Machine-learning estimates, not calculations

Task: estimate the estimated HSE06 result for Mg on the Si sublattice immediately neighbouring an extra Cl atom between lattice sites in 4H-SiC.
Answer: complex binding energy with E_F at the conduction band's bottom 0.4 eV

Q: What does surrogate HSE06 give for the Ca_Ga substitutional defect directly beside the C interstitial in wurtzite GaN?
A: The binding energy for all-neutral constituents is 2.47 eV.

Q: What does estimated HSE06 give for a nearest-neighbor pair of a V_Zr vacancy and Y in place of one Zr atom in Hf0.5Zr0.5O2 in hafnia's polar orthorhombic form, with Hf and Zr in alternate (001) planes?
A: The binding energy of the pair in charge state -1 is 0.38 eV.

Q: What does ML-estimated HSE06 give for aluminum substituting for germanium next to interstitial chlorine in diamond-cubic Ge?
A: The complex binding energy with E_F at mid-gap is 0.9 eV.